Estimates for ideal, clean interfaces

Fm-3m Ni(111) on P-3m1 TiSe2(0001) by surrogate r2SCAN+rVV10 → ideal work of separation (W_sep) 1.57 J m-2
yttrium monosilicide (111)/palladium (001) interface by surrogate r2SCAN+rVV10 (remark: this method has passed no lab check, and failed one on pairs that react) → separation work 3.93 J m-2
Fd-3m YRh2(100) on R-3m Bi(0001) by surrogate r2SCAN+rVV10 → ideal work of separation (W_sep) 2.1 J m-2
P6/mmm NbAu2 (10-11) covered by P63/mmc rhenium (10-10) by surrogate r2SCAN+rVV10 → ideal work of separation (W_sep) 4.19 J m-2
F-43m DyNiSb (100) covered by Fm-3m cobalt disilicide (110) by surrogate r2SCAN+rVV10 (remark: this method failed a lab check: work of separation) → ideal work of separation (W_sep) 2.53 J m-2
P4/nmm lithium hydroxide (001) covered by I4/mmm Sr4As2O (001) by surrogate r2SCAN+rVV10 → ideal work of separation (W_sep) 0.8 J m-2
Fm-3m hafnium carbide (100) covered by Pm-3n trivanadium silicide (100) by surrogate r2SCAN+rVV10 → ideal work of separation (W_sep) 3.52 J m-2
Fm-3m gadolinium antimonide (100) covered by P4/nmm TaMoN (001) by surrogate r2SCAN+rVV10 → ideal work of separation (W_sep) 1.91 J m-2
Im-3m tungsten (110) covered by P63/mmc rhodium monotelluride (10-10) by surrogate r2SCAN+rVV10 → ideal work of separation (W_sep) 2.97 J m-2
Pm-3m YZn (111) covered by P63/mmc tungsten diboride (0001) by surrogate r2SCAN+rVV10 → ideal work of separation (W_sep) 3.7 J m-2
P-3m1 Hf2N2S (0001) covered by Pm-3m ScPt (111) by surrogate r2SCAN+rVV10 (remark: this method failed a lab check: work of separation) → ideal work of separation (W_sep) 1.73 J m-2
P63/mmc magnesium (10-11) covered by P4/mmm TiAlN2 (001) [rock salt (100)] by surrogate r2SCAN+rVV10 → ideal work of separation (W_sep) 1.65 J m-2
Pm-3m cobalt aluminide (111) covered by P4/mmm Ba2Nb5O9 (001) by surrogate r2SCAN+rVV10 → ideal work of separation (W_sep) 2.23 J m-2
Fd-3m Bi2Ru2O7(111) on P-3m1 Sb2Te(0001) by surrogate r2SCAN+rVV10 → ideal work of separation (W_sep) 0.71 J m-2
R-3m Ca2AsI (0001) covered by Fm-3m sodium fluoride (100) by surrogate r2SCAN+rVV10 → ideal work of separation (W_sep) 0.14 J m-2
P63/mmc Co(10-10) on R-3m RbNdSe2(10-11) by surrogate r2SCAN+rVV10 (remark: this method failed a lab check: work of separation) → ideal work of separation (W_sep) 1.04 J m-2
Fm-3m Pt(100) on P-3m1 SiTe2(10-10) by surrogate r2SCAN+rVV10 → ideal work of separation (W_sep) 3.01 J m-2
Pnma gadolinium scandate (001) covered by P4mm barium titanate (110) by surrogate r2SCAN+rVV10 → ideal work of separation (W_sep) 2.85 J m-2
P4/mmm TaRu (111) covered by R-3m bismuth (01-12) by surrogate r2SCAN+rVV10 → ideal work of separation (W_sep) 2.64 J m-2
Cm AlGa3N4 (010) [wurtzite (11-20)] covered by Im-3m molybdenum (110) by surrogate r2SCAN+rVV10 (remark: this method failed a lab check: work of separation) → ideal work of separation (W_sep) 3.05 J m-2
P-3m1 BaMg2Sb2 (10-11) covered by P63/mmc thulium (0001) by surrogate r2SCAN+rVV10 (remark: this method failed a lab check: work of separation) → ideal work of separation (W_sep) 1.29 J m-2
P4/mbm Mo3B2(201) on R3m GeTe(11-20) by surrogate r2SCAN+rVV10 (remark: this method failed a lab check: work of separation) → ideal work of separation (W_sep) 2.29 J m-2
Pm-3m Ca3SnO (110) covered by I-42d copper indium diselenide (110) by surrogate r2SCAN+rVV10 → ideal work of separation (W_sep) 1.38 J m-2
Pbcn rhodium(III) sulfide (001) covered by I41/amd tin (110) by surrogate r2SCAN+rVV10 (remark: this method failed a lab check: work of separation) → ideal work of separation (W_sep) 1.67 J m-2